All values below are estimates from a machine-learned model of what the named method would give, not calculations or measurements. Some random noise has been added.

Applied to an interstitial H atom at the interface of Cr3Ge on Ge(111) (remark: an idealized interface), estimated r2SCAN gives the dopant segregation energy (positive if the dopant prefers the semiconductor interior to every interface site) as -1.6 eV.
Based on estimated r2SCAN, the dopant segregation energy for the Au_i defect at the Si(110) face beneath a layer of Sc3RuC4 (relaxed from COD 4302610) (remark: an idealized interface) is estimated at -3.7 eV.
We report the estimated r2SCAN best-site segregation energy for interstitial Cr at the interface of Pd3B (relaxed from COD 1511295) on Si(001) (remark: an idealized interface) as -1.9 eV.
With exchange and correlation described by estimated r2SCAN, the segregation energy (final minus initial energy as the dopant leaves the semiconductor interior for the best interface site) for Mn at an interstitial site sitting between the VSi2 (CrSi2 type) film and the Ge(111) surface (remark: an idealized interface) is -3.68 eV.
The estimated r2SCAN result for the minimum segregation energy (interface minus semiconductor interior, at the most favourable site) of P occupying one Si site at the interface that SiGe(110) forms with Hf4CuSi4 (remark: an idealized interface) is -1.4 eV.
Turning to substitutional B at the interface of Si(111) with an overlayer of LaIr5 (relaxed from COD 1523280) (remark: an idealized interface), the estimated r2SCAN segregation energy (negative when the best interface site is more stable than a site inside the semiconductor) amounts to -0.7 eV.
The solute segregation energy (energy with the dopant at its preferred interface site less that with it in the semiconductor) that estimated r2SCAN assigns to the ZrGe/Ge(001) interface with the Cr interstitial (remark: an idealized interface) is -2.8 eV.
